# Predictions of a model fitted to DFT for possibly hypothetical materials

Formula & Symmetry & System & Theory & Remark & Result \\
\hline
Nb2V3CoMo2O16 & P6_3/mcm, no. 193 & - & ML-r2SCAN+U and HSE06 & - & static permittivity 30.7 \\
BL Sb2PO5(OH) & - & - & ML-r2SCAN+rVV10 & this method failed a lab check & work of separation 0.318 J/m² \\
K3Sn3P5 & P-1, no. 2 & - & ML-HSE06 & - & estimated band gap 1.86 eV \\
Al3V16InSn3AuC8 & P-6m2, no. 187 & - & ML-r2SCAN & - & energy of formation -0.46 eV per atom \\
Cu2GeS3 & Cc, no. 9 & Ag(i) & an ML model of the study of a defect (r2SCAN, against HSE06's band edges) & further charges may be stable & defect's formation energy in mid-gap, under the growth that favours it 1.95 eV \\
K3AlF6 & P2_1/c, no. 14 & - & ML-r2SCAN+rVV10 & - & energy of formation -3.49 eV per atom \\
SrPt3O4 & Pm-3n, no. 223 & V(Pt)⁰, Pt-rich limit & ML-r2SCAN & - & defect formation energy 0.41 eV \\
Al(111) on Mo2N(001) (anti-anatase structure) & - & - & ML-r2SCAN+rVV10 & this method failed a lab check & work of separation 2.82 J/m² \\